Estimates, from a fitted model

# ML-estimated Hill shear modulus [GPa]; ML-estimated ΔH_f [eV/atom]; ML-estimated point of fusion [K]
YC5, 95 -0.13 2200
As₁₃B₁₂Rb₃, 27.5 -0.07 1300
Ta₀.₀₂V₂.₉₈Si, 75 -0.44 2200
HoAsF8, 16.3 -3.04 570
C₄Mg₂O₁₅SeSr₃, 36.7 -2.35 1200
CMnNa₂O₄, 27.6 -1.98 1200
HfB₁.₉₃Al₀.₀₄, 243 -1.09 3500
HfC₀.₂₉₀₁Nb₀.₆₇₆₉, 56 -0.39 2200
W2Co, 124 0.04 2300
TaTiW, 76 -0.09 2500
CaMg₁₃ (space group Fm3̄c, #226), 21.1 -0.04 860
BaN₂Ti, 49.1 -1.48 2000
Co0.75Pt0.25, 84 -0.11 1700
Mg₀.₀₀₅Al₀.₉₉₅HO₂ (space group Pnma, #62), 126 -2.61 1400
MgTa2V2Cr2O14, 61 -2.68 1800
Hf₈O₂₉Sm₆Zr₂, 91 -3.83 2500
O₆Ta₅ (space group P6₃/mcm, #193), 120 -2.19 2300
B₂SmZr₂, 65 -0.60 1900
GeH₂Mg₂O₅, 39.0 -2.22 1300
TiFeNi, 67 -0.34 1500
Eu₂Ge₂Zn, 33.5 -0.70 1300
C₂Cr, 117 0.20 1900
Cl₃RbZn, 7.9 -1.84 600
ErTiGe0.92Sn0.08, 52 -0.77 2000